# Estimates from a network trained on simulations for materials that may not exist (not calculations)

At the ML-r²SCAN+rVV10 level, the interface between TiAl(101) and Si-ended RuSi(111) (remark: this method failed a lab check) shows a work of adhesion (capped at twice the metal surface energy) of 3.42 J/m2.
At the ML-DFT-r2SCAN level, ScNb4Ru5 (P4/mmm) shows a bulk modulus of elasticity of 215 GPa.